Estimated by a model fitted to DFT

At the surrogate HSE06 level, B incorporated on the Si sublattice paired with Re incorporated on the Si sublattice (B(Si)–Re(Si)) in α-quartz silicon dioxide in P3₂21 shows a pairing energy for B(Si)⁻ + Re(Si)⁰ → (B(Si)-Re(Si))⁻ (positive means attraction) of 0.42 eV.
At the surrogate HSE06 level, Sc incorporated on the Hf sublattice paired with Y incorporated on the Zr sublattice (Sc(Hf)–Y(Zr)) in ordered Hf₀.₅Zr₀.₅O₂ in Pc (ordered mixed crystal) shows a pairing energy for neutral defects (positive means attraction) of 0.87 eV.
According to surrogate HSE06, Cl incorporated on the C sublattice paired with Se incorporated on the Si sublattice (Cl(C)–Se(Si)) in 4H-silicon carbide in P6₃mc (remark: shallow levels aren't counted) has an ε(2+/+) − Ev of 1.93 eV.
According to ML-predicted HSE06, I incorporated on the O sublattice paired with Mn incorporated on the Al sublattice (I(O)–Mn(Al)) in α-aluminium oxide (remark: shallow levels aren't counted) has an ε(+/0) − Ev of 3.35 eV.
According to surrogate HSE06, Bi on Ge's site next to Te on Ge's site in diamond-cubic Ge in Fd-3m has a pairing energy for Bi(Ge)⁺ + Te(Ge)²⁺ → (Bi(Ge)-Te(Ge))³⁺ (positive means attraction) of -0.69 eV.
At the ML-estimated HSE06 level, Sb incorporated on the Ge sublattice paired with Ti incorporated on the Ge sublattice (Sb(Ge)–Ti(Ge)) in rutile germanium oxide shows a pairing energy for neutral defects (positive means attraction) of 0.05 eV.
At the ML-HSE06 level, Ti incorporated on the Hf sublattice paired with Co at an interstitial site (Ti(Hf)–Coᵢ) in monoclinic hafnium dioxide (remark: shallow levels aren't counted) shows an ε(2+/+) − Ev of 2.73 eV.
At the surrogate HSE06 level, F incorporated on the N sublattice paired with Cr at an interstitial site (F(N)–Crᵢ) in h-boron nitride shows a pairing energy for F(N)²⁺ + Crᵢ²⁺ → (F(N)-Crᵢ)⁴⁺ (positive means attraction) of -3.12 eV.
At the ML-predicted HSE06 level, K incorporated on the Ga sublattice paired with Sn incorporated on the Ga sublattice (K(Ga)–Sn(Ga)) in cubic gallium(III) phosphide shows a pairing energy for Fermi level at the conduction band minimum (positive means attraction) of 0.63 eV.
According to ML-predicted HSE06, a Ta substitutional paired with Ni at an interstitial site (Ta(Si)–Niᵢ) in c-silicon has a pairing energy for neutral defects (positive means attraction) of 0.18 eV.
According to ML-r2SCAN, V(Mo)-mediated N(Mo) diffusion in bcc molybdenum in Im-3m has a migration barrier of 1.43 eV.
At the estimated HSE06 level, Sc on Zr's site next to interstitial Fe in monoclinic ZrO2 in P21/c shows a pairing energy for Sc(Zr)⁻ + Feᵢ⁰ → (Sc(Zr)-Feᵢ)⁻ (positive means attraction) of 0.19 eV.
At the ML-estimated HSE06 level, P incorporated on the Si sublattice paired with Zr incorporated on the Si sublattice (P(Si)–Zr(Si)) in beta-silicon nitride (remark: shallow levels aren't counted) shows an ε(-/2-) − Ev of 4.73 eV.
At the ML-predicted HSE06 level, V(Ga)-mediated W(Ga) diffusion in β-gallia in C2/m (q=0) shows a migration barrier of 3.02 eV.
According to ML-r2SCAN, Ru migration by the interstitial mechanism in CdTe in F-43m (zinc-blende, charge 0) has a migration barrier of 0.68 eV.
According to ML-HSE06, As on O's site next to Nb on Sn's site in rutile SnO2 in P42/mnm (remark: shallow levels aren't counted) has an ε(+/0) − Ev of 1.7 eV.
According to estimated r2SCAN, In migration by the interstitial mechanism in SrTiO3 in I4/mcm (tetragonal, charge +1) has a migration barrier of 1.11 eV.
According to ML-predicted HSE06, a Mg substitutional paired with a Se substitutional (Mg(C)–Se(C)) in cubic diamond (carbon) has a pairing energy for Mg(C)⁻ + Se(C)⁺ → (Mg(C)-Se(C))⁰ (positive means attraction) of 5.45 eV.
At the ML-estimated r2SCAN level, Snᵢ migration in bixbyite scandium(III) oxide in Ia-3 (q=0) shows a migration barrier of 1.2 eV.
According to estimated HSE06, Br incorporated on the N sublattice paired with O at an interstitial site (Br(N)–Oᵢ) in wurtzite gallium(III) nitride in P6₃mc has a pairing energy for Br(N)²⁺ + Oᵢ²⁻ → (Br(N)-Oᵢ)⁰ (positive means attraction) of 2.38 eV.
According to ML-predicted HSE06, P incorporated on the Zn sublattice paired with a Zn-site vacancy (P(Zn)–V(Zn)) in zinc-blende ZnS (remark: shallow levels aren't counted) has an ε(-/2-) − Ev of 3.15 eV.
At the surrogate HSE06 level, Zn incorporated on the Y sublattice paired with Zr incorporated on the Y sublattice (Zn(Y)–Zr(Y)) in bixbyite yttrium(III) oxide shows a pairing energy for neutral defects (positive means attraction) of 4.55 eV.
According to ML-predicted HSE06, Na incorporated on the In sublattice paired with F at an interstitial site (Na(In)–Fᵢ) in IGZO (InGaZnO₄) in P2/m (ordered mixed crystal) has a pairing energy for Fermi level at the conduction band minimum (positive means attraction) of -0.31 eV.
According to ML-predicted HSE06, Ga incorporated on the W sublattice paired with Si incorporated on the W sublattice (Ga(W)–Si(W)) in 2H-tungsten diselenide has a pairing energy for Ga(W)⁰ + Si(W)⁰ → (Ga(W)-Si(W))⁰ (positive means attraction) of 0.37 eV.